Estimates, from a fitted model

# ML-estimated energy gap [eV]; ML-estimated bulk modulus [GPa]
Co2MoSeO7: 2.75, 58
Rb2EuGeS4: 2.39, 26.3
TeHgS3: 1.90, 25.3
Ga1.95Cu0.05O3: 4.60, 189
Cs2Sn0.95In0.05I5.93: 1.24, 10.4
Mn3S4Si0.4Ge0.6 (I-42m, No. 121): 2.43, 58
Sr2Al2Se5: 3.30, 42.2
In4.61Ga0.39NiS8 (P-42c, No. 112): 1.56, 55
Bi1.2Sb0.8Te2S: 0.30, 41.6
Ca3YAs7O22: 5.03, 99
CaZrS2.66O0.34: 2.33, 78
KAl5Cd4Se12: 2.62, 33.0
Ca2MgMn2Si2O14: 1.99, 99
SrS0.92O0.08: 4.17, 57
Zn3O2F2: 5.06, 132
PbGdFe2O5: 1.44, 122
K4MoP2S8: 2.03, 17.8
K4LaAlO5: 4.45, 55
Ba2VMoO6: 0.48, 166
PbWO3.88S0.12: 3.59, 60
Al0.53Ga0.47P: 2.39, 88
EuScP2O8: 3.72, 132
Be0.01Zn0.99S: 3.72, 78
YSc3B4O12: 6.20, 163